These notes report only estimates from a machine-learned model of what the named methods would give, not calculations or measurements. Some random noise has been added.

The predicted relaxed adhesion energy (work per area to split the interface, minimized over which surface keeps the impurity) for X2 oxyorthosilicate-type Y2SiO5(001) covered first with B impurities at 4.1e14 cm⁻² and then with Co(0001) (remark: not checked against measurements), using ML-predicted r2SCAN, is about 1.2 J/m2.
Turning to interstitial Sc at an interface site in the Ni3Si/SiGe(001) stack (remark: an idealized interface), the ML-predicted r2SCAN bulk-to-interface segregation energy amounts to -2.86 eV.
Checked the ML-predicted HSE06 capture energy (drop in energy on adding one neutral interstitial to the neutral cluster) for the Ag interstitial trapped by a cluster of three In substituted next to a vacancy in germanium and got about 2.07 eV.
We consider the nearest-neighbour pair of Fe at a site normally held by In and a single O vacancy in InGaZnO4, for which the ML-predicted HSE06 binding energy (drop in energy from two distant neutral defects to one neutral pair) is 0.23 eV.
The value we adopt for the ML-predicted HSE06 pair dissociation energy (energy needed to split the neutral pair into isolated neutral defects) of the first-neighbour pair formed by Zr at a site normally held by Sn and the Ge-on-Sn substitution in SnO2 (P42/mnm) is 0.2 eV.
